Values estimated by a neural network for known or invented materials (not calculations)

When amorphous SiO2/HfO2 with a mixed-oxide dipole layer (50% Be, 50% Ho, 10.9×10¹⁴ cations/cm²) is calculated with ML-r²SCAN (remark: a learned potential made the glass; this method failed a lab check; the HfO2 is largely crystalline), the threshold shift is -0.183 V. We ran ML-r²SCAN on (B,W)Ox-inserted amorphous SiO2/HfO2 (inserted cations: 75% B, 25% W) (remark: a learned potential made the glass; this method failed a lab check; the HfO2 is largely crystalline) and found that its threshold shift is -0.197 V. When (In,W)Ox-inserted amorphous SiO2/HfO2 (inserted cations: 75% In, 25% W) is calculated with ML-r²SCAN (remark: a learned potential made the glass; this method failed a lab check; the HfO2 is largely crystalline), the threshold shift is -0.166 V. When amorphous SiO2/HfO2 with a mixed-oxide dipole layer (50% Ce, 50% Po, 10.9×10¹⁴ cations/cm²) is calculated with ML-r²SCAN (remark: a learned potential made the glass; this method failed a lab check; the HfO2 is largely crystalline), the threshold shift is -0.709 V.